Machine-learning estimates, not calculations

| Crystal | Method | Remark | Work of separation [J/m2] |
|---|---|---|---|
| Mo (110)/VSi<sub>2</sub> (0001) | surrogate r2SCAN+rVV10 | this method has passed no lab check, and failed one on pairs that react | 5 |
| R-3m KErTe2(10-14) on Pm-3m Ca3SnO(110) | surrogate r2SCAN+rVV10 | - | 0.76 |
| Fe(110) on N-ended MoN(11−20) (δ-MoN structure) | surrogate r2SCAN+rVV10 | this method has passed no lab check, and failed one on pairs that react | 2.64 |
| hexagonal PtSb (10-10)/full-Heusler Co<sub>2</sub>MnGe (110) | surrogate r2SCAN+rVV10 | - | 2.47 |